At the ML-r²SCAN level, Ac3ScO6 in R-3 (300 K) shows a lattice thermal diffusivity of 2.54 mm²/s.
At the ML-r²SCAN level, Sr3TmScC2O10 in P21 (300 K) shows a lattice thermal diffusivity of 0.61 mm²/s.